This document contains no calculations or measurements, only machine-learned estimates of what each named method would give. Some random noise has been added.

The short answer is that the ML-predicted r²SCAN segregation energy (negative when the best interface site is more stable than a site inside the semiconductor) for substitutional B at the boundary between SiGe (100) and a film of LaPd3 (remark: an idealized interface) is about -0.8 eV.
Using ML-predicted r²SCAN, we find that the segregation energy per atom (most stable interface position minus a position inside the semiconductor) for an interface between amorphous La0.8Si0.2O1.6 and Si (100) containing a single Cl interstitial (remark: an idealized interface; a learned potential made the glass) is about -5.5 eV.
We consider one Mo atom in an interstitial position at the boundary between Si (100) and a film of Nb3Sn (remark: an idealized interface), for which the ML-predicted r²SCAN bulk-to-interface transfer energy (dopant energy at the best interface site minus that in the semiconductor) is -3.0 eV.
At the ML-predicted r²SCAN level, the interfacial dopant segregation energy for a substitutional Mg atom located at the SiGe (100)/amorphous La0.6Sc0.4O1.5 boundary (remark: an idealized interface; a learned potential made the glass) is -0.87 eV.
When As substituting for Si at the buried interface of amorphous Y0.6B0.4O1.5-covered Si (100) (remark: an idealized interface; a learned potential made the glass) is treated with ML-predicted r²SCAN, the bulk-to-interface segregation energy is about -0.9 eV.
As for substitutional As on the Si site at the plane of contact between CoSi (FeSi type) and SiGe (100) (remark: an idealized interface), the dopant segregation energy with ML-predicted r²SCAN comes out at about -0.8 eV.
The value we adopt for the ML-predicted r²SCAN bulk-to-interface segregation energy of an interface between ScNi5 (relaxed from COD 1523295) and SiGe (110) containing an interstitial S atom (remark: an idealized interface) is -3.3 eV.
With the ML-predicted r²SCAN functional, the best-site segregation energy (interface minus semiconductor interior) for the Pt_i defect at the interface between Ag3Sb (relaxed from COD 1510041) and Si (111) (remark: an idealized interface) works out to about -0.98 eV.
The short answer is that the ML-predicted r²SCAN segregation energy for one Sn atom in place of a host Ge atom sitting between the Ta film and the Ge (100) surface (remark: an idealized interface) is 0.0 eV.
In ML-predicted r²SCAN, the dopant segregation energy associated with Li at an interstitial site at an interface site in the Ru (hcp)/SiGe (110) stack (remark: an idealized interface) is about -0.9 eV.
The best-site segregation energy obtained with ML-predicted r²SCAN for an interstitial Ag atom located at the Si (100)/amorphous Si0.9Ge0.1O2 boundary (remark: an idealized interface; a learned potential made the glass) is -2.7 eV.
The ML-predicted r²SCAN result for the interface segregation energy (lowest-energy interface site minus semiconductor bulk site) of one F atom in an interstitial position at the interface between WGe2 (MoSi2 type) and Ge (111) (remark: an idealized interface) is -0.1 eV.
In the case of an interstitial Ti atom at the Si (100) face beneath a layer of WB (relaxed from COD 9008954) (remark: an idealized interface), the segregation energy per atom (most stable interface position minus a position inside the semiconductor) from ML-predicted r²SCAN is -2.7 eV.
[ML-predicted r²SCAN] The segregation energy per dopant atom for the amorphous Lu0.8Ti0.2O1.6/Si (100) interface with the Hf interstitial (remark: an idealized interface; a learned potential made the glass) is -3.0 eV.
We consider the Ta3Sn/Si (110) heterointerface hosting the Al_Si substitutional defect (remark: an idealized interface), for which the ML-predicted r²SCAN dopant segregation energy is -1.76 eV.
The minimum segregation energy (interface minus semiconductor interior, at the most favourable site) for N on a host lattice site in the interfacial region of In/Si (111) (remark: an idealized interface), according to ML-predicted r²SCAN, is -1.10 eV.
The ML-predicted r²SCAN functional places the solute segregation energy (energy with the dopant at its preferred interface site less that with it in the semiconductor) for Se at a site normally held by Si at the Si (100) face beneath a layer of amorphous Al2Mg2O5 (remark: an idealized interface; a learned potential made the glass) at -0.8 eV.
Next is Sb on a host lattice site at the interface of Ni3Ge on Si (111) (remark: an idealized interface), where ML-predicted r²SCAN puts the segregation energy (dopant energy at the best interface site minus that inside the semiconductor) at -0.75 eV.
